Estimates for ideal, clean interfaces

monoclinic tantalum diantimonide (20-1) on top of hexagonal tantalum diboride (10-11) by ML-estimated r2SCAN+rVV10 -> work of separation 1.5 J/m2
Pm-3n Mo3Ge(111) on Fd-3m Bi2Ir2O7(111) by ML-estimated r2SCAN+rVV10 -> work of separation 3.6 J/m2